Estimated by a model fitted to DFT

Task: estimate the estimated r2SCAN+rVV10 result for Ca-terminated CaZrO3(010) with a Pb(111) overlayer (remark: this method failed a lab check: a work of adhesion's change between two substrates).
Answer: W_sep 0.56 J m⁻²

Task: estimate the estimated r2SCAN+rVV10 result for cubic ZnS(100)/orthorhombic BaTiO3(010).
Answer: W_sep 0.71 J m⁻²

Q: What does estimated r2SCAN+rVV10 give for CuPd(110) on Si-ended W5Si3(110) (W5Si3 structure) (remark: this method has passed no lab check, and failed one on pairs that react)?
A: The W_sep is 3.57 J m⁻².

Q: What does estimated r2SCAN+rVV10 give for HfC(110) with a Cu3Au(111) overlayer (remark: this method has passed no lab check, and failed one on pairs that react)?
A: The W_sep is 3.64 J m⁻².

Q: What does estimated r2SCAN+rVV10 give for CaCu5-type ThIr5(11-21)/tetragonal Ag4SiO4(110) (remark: this method failed a lab check: work of separation)?
A: The W_sep is 2.78 J m⁻².

Task: estimate the estimated r2SCAN+rVV10 result for P6/mmm ScB2(11-20) on I41md TaP(103).
Answer: W_sep 2.81 J m⁻²

Task: estimate the estimated r2SCAN+rVV10 result for R-3m Bi4Te3(10-14) on Fm-3m K2O(111).
Answer: W_sep 0.35 J m⁻²

Q: What does estimated r2SCAN+rVV10 give for P63/mmc InGaO3(0001) on P21/m PbTi3O7(001)?
A: The W_sep is 1.15 J m⁻².

Q: What does estimated r2SCAN+rVV10 give for zircon-type YVO4(110)/hexagonal ZnO(10-10)?
A: The W_sep is 0.93 J m⁻².

Task: estimate the estimated r2SCAN+rVV10 result for P21/c LaVO4(010) on Fm-3m CaO(100).
Answer: W_sep 0.71 J m⁻²

Q: What does estimated r2SCAN+rVV10 give for orthorhombic Ca2SnO4(010)/cubic GaN(111)B?
A: The W_sep is 2.43 J m⁻².

Task: estimate the estimated r2SCAN+rVV10 result for Fddd TiSi2(001) on P63/mmc Dy(0001).
Answer: W_sep 3.02 J m⁻²